Estimates for ideal, clean interfaces

molybdenum disilicide (110) with a tetragonal yttrium disilicide (001) overlayer was studied in ML-predicted r2SCAN+rVV10, where its W_sep equals 2.48 J/m2. lanthanum lutetium oxide (100) with an Y₃Ge₅(001) overlayer was studied in ML-predicted r2SCAN+rVV10 (remark: this method failed a lab check: work of separation), where its W_sep equals 1.09 J/m2. NbPd₃(001) with a LaMg₃(111) overlayer was studied in ML-predicted r2SCAN+rVV10, where its W_sep equals 2.98 J/m2. Within ML-predicted r2SCAN+rVV10, LaPd₃(111) with a Co₂FeAl(111) overlayer is found to have a W_sep of 2.88 J/m2.